Surrogate-model predictions

Ti at a Hf site beside Te at an O site in monoclinic HfO2 was studied in estimated HSE06, where its fixed-charge binding energy for Te_O(0) + Ti_Hf(-1) → Te_O–Ti_Hf(-1) equals 0.94 eV.